ML-r2SCAN+rVV10 gives orthorhombic Na2CaEr3P6S18 [I212121, #24] a static relative permittivity of 11. ML-r2SCAN+rVV10 predicts that amorphous Zr72Mg28 oxide (remark: a learned potential made the glass) has a density ρ of 5.0 g cm⁻³. ML-r2SCAN+rVV10 predicts that chromium(110)/lithium chloride (110) (remark: this method failed a lab check) has a separation work of 0.8 J/m^2. ML-r2SCAN+U predicts that the Mn_Pd–Pd_Mn double antisite in trigonal SrMnPdF6 [P-31c, #163] (charge: 0) has an antisite pair formation energy (nearby sites) of 0.5 eV. ML-DFT (r2SCAN) gives amorphous La0.51Zr0.44Sc0.05O0.82N0.6 (remark: a learned potential made the glass) an ε(0) of 27. an ML model of the study of a defect (r2SCAN, against HSE06's band edges) gives an interstitial H atom in sinoite (Si2ON2) (remark: further charges may be stable) an energy of formation of the defect with the Fermi energy at the gap centre, in the growth limit that favours it of 2.1 eV. ML-DFT (r2SCAN) predicts that monoclinic Fe2CoPd9 [Pm, #6] has a formation energy per atom of -0.1 eV atom⁻¹. ML-r2SCAN with HSE06 band edges predicts that the MgY/AlGaN2(000-1) metal-semiconductor junction (remark: this method failed a lab check) has an n-SBH of 1.6 eV. ML-hybrid DFT (HSE06) predicts that a (001)-oriented surface of triclinic VO(Se2O7)(SeO4) [P-1, #2] (from the bulk band edges) has an ionisation energy of 9.9 eV. ML-DFT (r2SCAN) predicts that the Ag host with Ga solute at T = 500 K has a segregation free energy at grain boundaries (ΔF_seg) of -0.2 eV. ML-HSE06 + spin-orbit coupling predicts that the Al0.125Ga0.875As0.375P0.625/Ga0.875In0.125P interface on GaP(001) (remark: this method failed a lab check) has a ΔE_c (In0.125Ga0.875P relative to Al0.125Ga0.875As0.375P0.625) of 0.0 eV. ML-r2SCAN+D3 gives amorphous Te67Se14Sb11Ge8 (remark: a learned potential made the glass) a predicted electronic band gap ignoring tail states of 1.0 eV. ML-DFT (r2SCAN) gives a neutral N vacancy in monoclinic Na2ScHfN3 [P21/m, #11] (N-rich chemical potentials) a formation energy of 3.6 eV. ML-r2SCAN+rVV10 gives bilayer MgAl2Te4 (remark: this method failed a lab check) a work of adhesion (W_ad) of 0.23 J/m^2. an ML model of a dielectric-dependent hybrid + spin-orbit coupling gives the Sr0.5Pb0.5Zr0.75Ti0.25O3/lanthanum lutetium oxide interface on K0.5Ag0.5TaO3(001) (remark: this method failed a lab check) a ΔE_c (LaLuO3 relative to Sr0.5Pb0.5Zr0.75Ti0.25O3) of 2.8 eV. ML-r2SCAN+rVV10 predicts that a (110)-oriented surface of tetragonal GeTeSe [I41/acd, #142] has an ionisation energy of 5.4 eV. ML-r2SCAN+rVV10 with HSE06 band edges predicts that 1L-phosphorene on a niobium disulfide electrode (remark: this method failed a lab check) has an n-SBH of 1.3 eV. ML-r2SCAN+rVV10 gives amorphous B2O3-Y2O3-Nb2O5 (molar ratio 70:19:11) (remark: a learned potential made the glass) a formation energy of -2.8 eV atom⁻¹. ML-DFT (r2SCAN) predicts that a (001)-oriented surface of monoclinic SrRh4Si3 [P21/m, #11] has an E_vac − E_F of 2.7 eV. an ML model of a dielectric-dependent hybrid + spin-orbit coupling gives the yttrium scandate/strontium zirconate interface on GdScO3(001) (remark: this method failed a lab check) a ΔE_c (SrZrO3 relative to YScO3) of -1.3 eV. ML-r2SCAN with HSE06 band edges gives the TiIr3/diamond(001) metal-semiconductor junction (remark: this method failed a lab check) an n-SBH of 4.3 eV. ML-DFT (r2SCAN) predicts that CaIn2Ga [P4/mmm] has a predicted energy band gap of 0.0 eV. ML-DFT (r2SCAN) predicts that a crystalline Mo3ScN4 electrode on a-ZrO2, interfacial oxygen 7 nm⁻² (remark: a learned potential made the glass) has a W_sep (unrelaxed) of 3.9 J/m^2. ML-r2SCAN+rVV10 predicts that monoclinic La3PtTe [P21/m, #11] has an unscreened plasma frequency of 1.9 eV. an ML model of the study of a defect (r2SCAN, against HSE06's band edges) predicts that I on Se's site in Hf2Si3Se10 [Ibam] (remark: further charges may be stable) has an energy of formation of the defect with the Fermi energy at the gap centre, in the growth limit that favours it of 1.4 eV. ML-r2SCAN+rVV10 with HSE06 band edges gives an interstitial H atom in triclinic In6Cu2Ge2Se11O [P-1, #2] (at the defect's most favorable μ limit) (remark: further charges may be stable) an energy of defect formation with the Fermi level at the gap centre of 0.8 eV. an ML model of a dielectric-dependent hybrid + spin-orbit coupling predicts that CaZrO3/KNbO3 on K0.5Ag0.5NbO3(001) (remark: this method failed a lab check) has a ΔE_v (CaZrO3 relative to KNbO3) of -0.4 eV. ML-DFT (r2SCAN) gives TiTaAl2 [F-43m] a rigidity modulus of 51 GPa. ML-r2SCAN+rVV10 predicts that the (001) surface of BeGe2P2 [C2] has a surface energy of 1.2 J/m^2. ML-DFT (r2SCAN) gives orthorhombic Ca2Ni8Te15As12 [Pmmm, #47] a predicted energy band gap of 0.0 eV. ML-DFT (r2SCAN) gives orthorhombic Ba3MgZn2Si [Amm2, #38] a predicted energy band gap of 0.0 eV. ML-DFT (r2SCAN) predicts that dilute-limit Ni incorporation in α-W has an enthalpy of solution from the pure element of 1.3 eV.